Estimates for ideal, clean interfaces

{"formula": "hexagonal Nb3Se4(10-10) with a hexagonal Pd2Ge(10-10) overlayer", "xc": "ML-r2SCAN+rVV10", "work of separation [J/m²]": 1.74}
{"formula": "MAX-phase Ti2AlN(0001) with a rhombohedral NiS(11-20) overlayer", "xc": "ML-r2SCAN+rVV10", "work of separation [J/m²]": 4.2}
{"formula": "Ni(001) bonded to fluorite-type ThO2(111)", "xc": "ML-r2SCAN+rVV10", "remark": "this method failed a lab check: a work of adhesion's change between two substrates", "work of separation [J/m²]": 1.56}
{"formula": "Ruddlesden-Popper Ba2ZrS4(001) with a trigonal SiO2(01-11) overlayer", "xc": "ML-r2SCAN+rVV10", "work of separation [J/m²]": 1.46}
{"formula": "orthorhombic Bi2TeO5(100) with a cubic SrPd2(100) overlayer", "xc": "ML-r2SCAN+rVV10", "remark": "this method failed a lab check: work of separation", "work of separation [J/m²]": 1.26}
{"formula": "Sn(100) on C(111) (diamond structure)", "xc": "ML-r2SCAN+rVV10", "remark": "this method failed its lab check", "work of separation [J/m²]": 0.48}
{"formula": "tetragonal BiOF(001) with a tetragonal HfH2(101) overlayer", "xc": "ML-r2SCAN+rVV10", "remark": "this method failed a lab check: work of separation", "work of separation [J/m²]": 0.92}
{"formula": "B2 TiTc(111) with a cubic TiRu(110) overlayer", "xc": "ML-r2SCAN+rVV10", "work of separation [J/m²]": 4.47}
{"formula": "Im-3m K(111) on P63/mmc AuSn(10-11)", "xc": "ML-r2SCAN+rVV10", "work of separation [J/m²]": 1.23}
{"formula": "rutile CoF2(100) with a hexagonal Zn(0001) overlayer", "xc": "ML-r2SCAN+rVV10", "remark": "this method failed a lab check: work of separation", "work of separation [J/m²]": 0.46}
{"formula": "hexagonal ZnO(10-10) with an anti-ThCr2Si2-type La2BiO2(101) overlayer", "xc": "ML-r2SCAN+rVV10", "remark": "this method failed a lab check: work of separation", "work of separation [J/m²]": 1.21}
{"formula": "cubic AlSb(110) with a tetragonal LuPO4(100) overlayer", "xc": "ML-r2SCAN+rVV10", "work of separation [J/m²]": 1}
{"formula": "anti-Ruddlesden-Popper Ca4P2O(001) with a rock-salt LiF(100) overlayer", "xc": "ML-r2SCAN+rVV10", "work of separation [J/m²]": 0.49}
{"formula": "Fd-3m MgCu2(100) on P42/n Hf3Ge(100)", "xc": "ML-r2SCAN+rVV10", "work of separation [J/m²]": 3.05}
{"formula": "Ga(010) bonded to antifluorite-type Na2O(110)", "xc": "ML-r2SCAN+rVV10", "remark": "this method failed a lab check: a work of adhesion's change between two substrates", "work of separation [J/m²]": 1.21}
{"formula": "cubic TiC(100) with a bcc Li(110) overlayer", "xc": "ML-r2SCAN+rVV10", "work of separation [J/m²]": 1.82}
{"formula": "La(111) bonded to orthorhombic perovskite-type NaTaO3(120)", "xc": "ML-r2SCAN+rVV10", "remark": "this method failed a lab check: a work of adhesion's change between two substrates", "work of separation [J/m²]": 1.71}
{"formula": "tetragonal BaAu2O4(112) with a cubic CaTe(100) overlayer", "xc": "ML-r2SCAN+rVV10", "work of separation [J/m²]": 1.76}
{"formula": "trigonal SiTe2(0001) with a trigonal Ag2F(01-11) overlayer", "xc": "ML-r2SCAN+rVV10", "work of separation [J/m²]": 0.9}
{"formula": "P-6m2 MoP(10-11) on P-3m1 Ta2C(10-10)", "xc": "ML-r2SCAN+rVV10", "work of separation [J/m²]": 4.94}
{"formula": "β′-TaRu(101) with a cubic Ir3Ge7(110) overlayer", "xc": "ML-r2SCAN+rVV10", "work of separation [J/m²]": 3.53}
{"formula": "Ce(001) bonded to wolframite-type ZnWO4(010)", "xc": "ML-r2SCAN+rVV10", "remark": "this method failed a lab check: a work of adhesion's change between two substrates", "work of separation [J/m²]": 2.37}
{"formula": "zinc-blende BeTe(110) with a hexagonal Ta4AlC3(0001) overlayer", "xc": "ML-r2SCAN+rVV10", "remark": "this method failed a lab check: work of separation", "work of separation [J/m²]": 2}
{"formula": "Cu(111) bonded to Al-terminated 211 MAX-type V2AlC(0001)", "xc": "ML-r2SCAN+rVV10", "remark": "this method has passed no lab check, and failed one on pairs that react", "work of separation [J/m²]": 3.46}